Within ML-r²SCAN, RhBiS [P213] is found to have an effective e33 along the optimum direction of 0.15 C/m². Sr2SiBi2 [Cmc21] was studied in ML-r2SCAN+rVV10, where its amorphous limit of the lattice thermal conductivity equals 0.343 W/m-K. CuIrGeO4 [P61] was studied in ML-r2SCAN+U, where its Debye temperature from the mean phonon frequency equals 702 K. BaPdCl4 [Pbcn] was studied in ML-r2SCAN+rVV10, where its valence-band density-of-states effective mass equals 7.2 m₀.